Surrogate-model predictions

Calculations on cubic Cu(100)/cubic SnTe(110) with ML-r²SCAN+rVV10 (remark: this method failed a lab check: work of separation) yield an ideal work of separation (W_sep) of 1.45 J/m2.

Calculations on trigonal MgBe2N2(10-11)/cubic AlP(100) with ML-r²SCAN+rVV10 yield an ideal work of separation (W_sep) of 1.12 J/m2.